Note: every value here is a machine-learned estimate of the named method's result; none was calculated or measured. Some random noise has been added.

The ML-estimated HSE06 prediction for the total binding energy (neutral cluster relative to all its separate neutral parts, positive if bound) of a vacancy whose nearest neighbours include four Ge in Si (Fd-3m) is about 1.8 eV.
Evaluating the neutral-state binding energy for a complex of substitutional Al on the Si site and Se at a site normally held by Ge at nearest-neighbour separation in SiGe (F-43m) with ML-estimated HSE06 gives 1.8 eV.
We consider the Nb_Si substitutional defect and Au at a site normally held by Ge in adjacent positions in the SiGe, ordered as zinc blende (the real alloy is random) lattice, for which the ML-estimated HSE06 defect binding energy (pair and separate parts all uncharged, positive means bound) is about 1.3 eV.
For the interstitial trapping energy for Ag at an interstitial site added to a cluster of three Be substituted next to a vacancy in germanium (remark: all defects neutral), the ML-estimated HSE06 value is 3.0 eV.
